Surrogate-model predictions for known or invented materials (not calculations):

Ta₂Si–GaSb(001) interface | ML-r²SCAN with HSE06 band edges (remark: this method failed a lab check) | n-type Schottky barrier: 0.4 eV
double perovskite Ba₂CoWO₆ (331) surface, from the bulk band edges | ML-r²SCAN+U | valence band maximum below the vacuum level: 5.2 eV